At the ML-hybrid DFT (HSE06) level, KLa3TeSe2 (space group P4/nmm) shows a predicted energy band gap of 0.00 eV. At the ML-hybrid DFT (HSE06) level, CaGdCuSe2S (space group Cmcm) shows a predicted energy band gap of 1.90 eV. According to ML-r²SCAN+rVV10, the Al-terminated 211 MAX-structured Ti2AlN(0001)–Ni(001) interface (remark: this method failed a lab check) has a work of separation of 4.66 J/m². According to ML-r²SCAN+U, SrCa2VF8 (strontium calcium vanadium fluoride) (space group I4_1/a) has an E_f of -3.90 eV atom⁻¹. According to ML-DFT (r2SCAN), Ca4LaN3 (calcium lanthanum nitride) (space group R-3m) has a predicted energy band gap of 0.00 eV. At the ML-DFT-PBEsol level, TbCo2B2 (terbium cobalt boride) (space group I4/mmm) (remark: 4f levels left out) shows a predicted energy band gap of 0.00 eV. According to ML-DFT (r2SCAN), Ba2IrCrAl4 intermetallic (space group P4mm) has a B0 of 40.1 GPa. At the ML-DFT (r2SCAN) level, Hf7Ta8SnC16 (hafnium tantalum tin carbide) (space group I4) shows a modulus of elasticity in shear of 208 GPa. At the ML-DFT (r2SCAN) level, a TiC/4H-SiC(0001) Schottky junction shows an interface energy per unit area of 1.15 J/m². According to ML-r²SCAN+rVV10, amorphous Ge35Si34Se15Te16 (remark: a learned potential made the glass) has a ΔE_form of 0.05 eV atom⁻¹. According to ML-r²SCAN+rVV10 with HSE06 band edges, the Ag(100)–ML GaTe interface (remark: this method failed a lab check) has a Schottky barrier to the conduction band of 0.45 eV. At the ML-r²SCAN+rVV10 with HSE06 band edges level, a P-62m Yb3Si5(10-10) contact on P2_13 RuSi(100) (remark: this method failed a lab check) shows a Schottky barrier to the conduction band of 0.44 eV.